Estimates from a network trained on simulations (not calculations)

When orthorhombic NbO₂F (#74) is calculated with ML-vdW-DF3-opt2, the predicted bandgap energy is 2.04 eV.